Neural-network predictions:

ML-GW (G0W0@r2SCAN) predicts that LiAlGeS₄ (P2₁) has a predicted energy band gap of 4.6 eV.
an ML model of a learned potential gives a-Si₀.₆₄Al₀.₂₉Sr₀.₀₇O₁.₇₈ a specific mass of 2.5 g/cc.
ML-PBE0 gives CaClF₅ (P1̄) a static dielectric constant κ of 5.4.
ML-HSE06 predicts that the (10-1) surface of Na2CuP2O7 (C2/c) (from the bulk band edges) has an ionization potential (IP) of 7.6 eV.